| formula | theory | remark | work of separation [J/m²] |
|---|---|---|---|
| Ni<sub>2</sub>In<sub>2</sub>S<sub>5</sub> bilayer | ML-r²SCAN+rVV10 | this method failed a lab check | 0.398 |
| V<sub>2</sub>Se bilayer | ML-r²SCAN+rVV10 | this method failed a lab check | 0.489 |
| WFeCl<sub>5</sub> bilayer | ML-r²SCAN+rVV10 | this method failed a lab check | 0.214 |
| FeTe<sub>2</sub> bilayer | ML-r²SCAN+rVV10 | this method failed a lab check | 0.446 |
| TiCl<sub>2</sub> bilayer | ML-r²SCAN+rVV10 | this method failed a lab check | 0.198 |
| NiF<sub>4</sub> bilayer | ML-r²SCAN+rVV10 | this method failed a lab check | 0.284 |
| CuTe<sub>2</sub>I bilayer | ML-r²SCAN+rVV10 | this method failed a lab check | 0.301 |
| ZnTeO<sub>3</sub>(H<sub>2</sub>O) bilayer | ML-r²SCAN+rVV10 | this method failed a lab check | 0.382 |
| Sb<sub>2</sub>PtS<sub>6</sub> bilayer | ML-r²SCAN+rVV10 | this method failed a lab check | 0.296 |
| two-layer V2AsBr2 | ML-r²SCAN+rVV10 | this method failed a lab check | 0.269 |
| bilayer Y2S3 | ML-r²SCAN+rVV10 | this method failed a lab check | 0.296 |
| bilayer TaPd2Te2 | ML-r²SCAN+rVV10 | this method failed a lab check | 0.374 |
| two-layer BaSnF4 | ML-r²SCAN+rVV10 | this method failed a lab check | 0.322 |
| bilayer Li2CrSe4 | ML-r²SCAN+rVV10 | this method failed a lab check | 0.302 |
| MgIn<sub>2</sub>Se<sub>4</sub> bilayer | ML-r²SCAN+rVV10 | this method failed a lab check | 0.256 |
| HfNCl bilayer | ML-r²SCAN+rVV10 | this method failed a lab check | 0.251 |
| MgSeI<sub>3</sub> bilayer | ML-r²SCAN+rVV10 | this method failed a lab check | 0.200 |
| AuAs bilayer | ML-r²SCAN+rVV10 | this method failed a lab check | 0.442 |
| bilayer CuCl(OH) | ML-r²SCAN+rVV10 | this method failed a lab check | 0.449 |
| Bi<sub>2</sub>SeS<sub>2</sub> bilayer | ML-r²SCAN+rVV10 | this method failed a lab check | 0.273 |
| Ta<sub>2</sub>Te<sub>6</sub>I bilayer | ML-r²SCAN+rVV10 | this method failed a lab check | 0.319 |
| FeI<sub>2</sub> bilayer | ML-r²SCAN+rVV10 | this method failed a lab check | 0.216 |
| bilayer NbOCl2 | ML-r²SCAN+rVV10 | this method failed a lab check | 0.218 |
| Zn<sub>2</sub>In<sub>2</sub>Se<sub>5</sub> bilayer | ML-r²SCAN+rVV10 | this method failed a lab check | 0.379 |
| bilayer Na2Pt(OH)6 | ML-r²SCAN+rVV10 | this method failed a lab check | 0.620 |
| bilayer AuAgCl4 | ML-r²SCAN+rVV10 | this method failed a lab check | 0.233 |
| VNi<sub>2</sub>Te<sub>3</sub> bilayer | ML-r²SCAN+rVV10 | this method failed a lab check | 0.357 |
| TaAsS<sub>4</sub> bilayer | ML-r²SCAN+rVV10 | this method failed a lab check | 0.276 |
| GdSCl bilayer | ML-r²SCAN+rVV10 | this method failed a lab check | 0.266 |
| Cr(OH)<sub>2</sub> bilayer | ML-r²SCAN+rVV10 | this method failed a lab check | 0.701 |
| bilayer GeI2 | ML-r²SCAN+rVV10 | this method failed a lab check | 0.202 |